Calculated results with some random noise added

When a complex of Se in place of one Si atom and an O interstitial in diamond cubic Si (Fd-3m) is calculated with approximate HSE06, the +2/+1 level below the conduction band minimum is 0.77 eV.
When a nearest-neighbor pair of Sr in place of one Hf atom and a N_O substitution in monoclinic HfO2 is calculated with approximate HSE06, the ε(-1/-3) measured down from the conduction band edge is 3.46 eV.